These calculated values have been blurred a little, so none is exact

Within approximate HSE06, the Se monovacancy immediately neighbouring In occupying one Zn site in zinc-blende ZnSe is found to have a location of ε(+1/-1) above the valence band edge of 1.8 eV.

Within approximate HSE06, Fe on Ga's site next to In on Ga's site in monoclinic Ga2O3 is found to have an energy of the 0/-1 transition above the valence band top of 3.9 eV.

The In-on-Hf substitution next to one Nb atom in place of a host Hf atom in monoclinic HfO2 was studied in approximate HSE06, where its -1/-2 charge-state transition energy above the VBM equals 4.75 eV.

Within approximate HSE06, the nearest-neighbour pair of the Li-on-Mg substitution and the B-on-Mg substitution in rock-salt MgO (remark: at or just beyond a band edge in HSE06) is found to have a transition level above valence band (-1/-2) of 6.78 eV.

Within approximate HSE06, La occupying one Zr site as a nearest neighbour of one Ti atom in place of a host Zr atom in monoclinic ZrO2 (P21/c) is found to have a 0/-1 thermodynamic level (from VBM) of 1.11 eV.

A Mn_Ga substitution next to a H_i interstitial in wurtzite GaN (P63mc) was studied in approximate HSE06 (remark: at or just beyond a band edge in HSE06), where its transition level above valence band (0/-1) equals 3.83 eV.

Within approximate HSE06, the Ga_Al-Mg_Al complex in wurtzite AlN is found to have a ε(0/-1) referenced to the valence band edge of 0.74 eV.

The 1NN complex of the Hf_In substitutional defect with an empty Zn lattice site in crystalline InGaZnO4, with Ga and Zn ordered in rows was studied in approximate HSE06 (remark: the host may rearrange around Hf_In–v_Zn(+2); a lower state of Hf_In–v_Zn(+2) may be missing; the host may rearrange around Hf_In–v_Zn(+1)), where its thermodynamic charge transition level (+2/+1) from the valence band equals 0.47 eV.

Within approximate HSE06, a complex of Ta occupying one Hf site and one N atom in place of a host O atom at nearest-neighbour separation in HfZrO4 (Pc) (an ordered alloy) (remark: the host may rearrange around N_O–Ta_Hf(+6); N_O–Ta_Hf(+6) may not be converged) is found to have a location of ε(+6/+4) above the valence band edge of 1.17 eV.

A single P atom replacing Si paired with the O_C substitutional defect at nearest-neighbour distance in 3C-SiC (F-43m) was studied in approximate HSE06, where its +2/+1 thermodynamic level (from VBM) equals 1.02 eV.

A vacancy left by a missing Si atom directly beside Ga occupying one Si site in diamond cubic Si (Fd-3m) was studied in approximate HSE06, where its energy of the 0/-1 transition above the valence band top equals 0.8 eV.

Within approximate HSE06, chlorine in place of one selenium atom in bulk 2H-WSe2 is found to have a transition level above valence band (+1/0) of 1.33 eV.

Within approximate HSE06, the first-neighbour pair formed by the O monovacancy and the P_Si substitutional defect in zircon-type HfSiO4 is found to have a ε(+1/-1) referenced to the valence band edge of 6.01 eV.

C on La's site in hexagonal La2O3 was studied in approximate HSE06 (remark: C_La(-5) may not be converged; C_La can rearrange into a lower defect; the host may rearrange around C_La(-5); the host may rearrange around C_La(-4)), where its transition level above valence band (-4/-5) equals 4.29 eV.

Within approximate HSE06, a nearest-neighbor pair of an Al vacancy and substitutional Hf on the Al sublattice in θ-Al2O3 is found to have a transition level above valence band (0/-1) of 1.51 eV.

Within approximate HSE06, a complex of one Ag atom in place of a host Cd atom and a single Cd vacancy at nearest-neighbour separation in cubic CdTe (remark: Ag_Cd–v_Cd(-3) is lower with its parts further apart; Ag_Cd–v_Cd can rearrange into a lower defect) is found to have a -2/-3 thermodynamic level (from VBM) of 0.92 eV.

Hf at a site normally held by Si and C at a site normally held by O side by side in α-quartz SiO2 was studied in approximate HSE06 (remark: C_O–Hf_Si(+1) may not be converged; the host may rearrange around C_O–Hf_Si(+1)), where its transition level above valence band (+1/0) equals 3.23 eV.

Within approximate HSE06, one O atom in an interstitial position and a single Al atom replacing Si side by side in β-Si3N4 is found to have a transition level for 0/-1 relative to the VBM of 0.32 eV.

Within approximate HSE06, a vacant La site in rhombohedral LaAlO3 is found to have a thermodynamic -1/-2 level above the valence band of 0.61 eV.

Within approximate HSE06, the N_O-Si_Ge complex in alpha-quartz GeO2 (P3121) (remark: the host may rearrange around N_O–Si_Ge(+2)) is found to have a +2/+1 charge-state transition energy above the VBM of 0.69 eV.

A F_i interstitial beside a P_Si substitution in zinc-blende SiGe (an ordered alloy) was studied in approximate HSE06 (remark: P_Si–F_i(+2) can rearrange into a lower defect), where its thermodynamic +2/0 level above the valence band equals -0.67 eV.

Within approximate HSE06, Si substituting for Y adjacent to the Zr_Y substitutional defect in cubic Y2O3 (Ia-3) is found to have a position of the +3/+2 level above the VBM of 0.52 eV.

Within approximate HSE06, a complex of an O_F substitution and O replacing a F atom in CaF2 (Fm-3m) is found to have a thermodynamic +1/0 level above the valence band of 4.08 eV.

Within approximate HSE06, the F_O-H_i pair in wurtzite ZnO (remark: F_O–H_i(+2) is lower with its parts further apart) is found to have a location of ε(+2/0) above the valence band edge of 2.96 eV.